Formula, Space group, System, Method, Remark, Result
monoclinic BeS2Zn, C2/c, -, ML-r2SCAN and r2SCAN+rVV10, -, electronic permittivity 5.1
tetragonal PbF4(001) with a cubic LaZn(110) overlayer, -, -, ML-r2SCAN+rVV10 with HSE06 band edges, this method failed a lab check, electron barrier -0.1 eV
cubic Fe3O, Pm-3m, (221) face, ML-r2SCAN+rVV10, -, work function 4.2 eV
triclinic C7H24NCaO5S2, P-1, -, ML-r2SCAN+rVV10, -, hole mass 18 m_e
"GaSb0.75As0.25/In0.5625Ga0.4375As0.25Sb0.75 interface, strained to AlP0.3125Sb0.6875 (110)", -, -, ML-HSE06 with spin–orbit coupling, this method failed a lab check, hole barrier from the first layer into the second -0.3 eV
rhombohedral Ba2LaO12Re3, R-3m, -, ML-r²SCAN, -, bulk modulus 118 GPa
hexagonal Co2MnO3, P6_3mc, -, ML-r²SCAN, -, mean linear thermal expansion at 300 K 4 ppm/K
tetragonal ScTiZn, I4/mmm, -, ML-r²SCAN, -, bulk modulus 87 GPa
"CdSe/MgSe interface, strained to Ge (110)", -, -, ML-HSE06 with spin–orbit coupling, this method failed a lab check, hole barrier from the first layer into the second 1.0 eV
monoclinic BiO3Y, C2/m, calculated at 300 K, ML-r2SCAN+rVV10, -, isotopically pure lattice thermal conductivity 3 W/(m K)
orthorhombic CaIrP3, Cmmm, -, ML-r²SCAN, -, phonon-limited resistivity at 300 K 63 μΩ cm
tetragonal Hg2Ti4Zn3, I4/mmm, -, ML-r²SCAN, -, formation energy -0.1 eV/atom
trigonal AgCuMgSTe, P-3m1, -, ML-GW (G₀W₀@HSE06), -, estimated band gap 1.0 eV
tetragonal Ag2Pt9Y, P4/mmm, -, ML-r²SCAN, -, plasma frequency 4.6 eV
TiC on BAs(001), -, -, ML-r²SCAN, -, interface energy 0.9 J/m²
orthorhombic F4NiSr, Cmc2_1, "migration of the F interstitial, ion charge: -1, path: the easiest", ML-r2SCAN+U on a learned potential's paths, -, migration barrier 0.1 eV